indium arsenide/Al₀.₆₂₅Ga₀.₃₇₅As₀.₄₃₇₅Sb₀.₅₆₂₅ interface grown on In₀.₃₇₅Al₀.₆₂₅As(001); ML-HSE06 with spin–orbit coupling (remark: this method failed a lab check); conduction band offset ΔEc (positive if lower in InAs) 1.16 eV
HgAg₂GeTe₃S in Cm, no. 8, interstitial magnesium (Mgᵢ); an ML model of the study of a defect (r2SCAN+rVV10, against HSE06's band edges) (remark: further charges may be stable); mid-gap defect formation energy in the most favourable chemical-potential limit 1.76 eV